Estimates, from a fitted model

Here we consider Yb3Pb, which has an ML-estimated formation enthalpy of -0.50 eV/atom.
Here we consider Y2K6Sb2Se11, which has an ML-estimated formation enthalpy of -1.38 eV/atom.
Here we consider YPd, which has an ML-estimated formation enthalpy of -0.86 eV/atom.
Here we consider Hg9Ni13, which has an ML-estimated formation enthalpy of -0.01 eV/atom.
Here we consider Mo2.8Pt0.2, which has an ML-estimated formation enthalpy of 0.00 eV/atom.
Here we consider H8NO8 (C2/c), which has an ML-estimated formation enthalpy of -0.65 eV/atom.
Here we consider AgCs4Cl6, which has an ML-estimated formation enthalpy of -1.83 eV/atom.
Here we consider H8IrO8 (C2/c, #15), which has an ML-estimated formation enthalpy of -0.78 eV/atom.